Estimates, from a fitted model

Columns: ML-estimated band gap [eV]; ML-estimated volume per atom [Å³ per atom]; ML-estimated bulk modulus [GPa]
Co₂P₂Os₂Pd₂O₁₃, 1.7 12.0 102
Ba0.94Sr0.06TiO3, 3.3 12.8 124
tetragonal CuCSe₂ (space group I4̄2d, #122), 2.4 21 35.5
CeSbS₂Se₂, 1.4 26 41.0
Ba₀.₀₅Ca₄.₉₅Ga₆O₁₄, 4.8 13.4 106
FeSF (space group P3m1), 1.7 14.7 66
monoclinic AgCr₆S₉ (space group C2/m, #12), 1.0 17.6 87
KGeAsO₅, 4.6 13.9 71
Ca₉Gd₂ZrTa₂O₁₉, 5.0 13.8 121
K2SeI6, 1.3 40 14.0
Na₂I₀.₀₂Br₀.₉₈NO₃, 4.1 16.8 22.1
La₇Eu₀.₂₅Gd₀.₇₅O₁₂, 5.1 17.3 121
TlYO₂, 2.6 16.9 88
Cu₂MgN₂, 1.4 10.6 132
Lu2S0.98Se0.02O2, 4.6 15.5 133
Ag₀.₀₁₄₁Cd₀.₂₈₅₃Zn₀.₆₆₅₇S, 3.1 21 71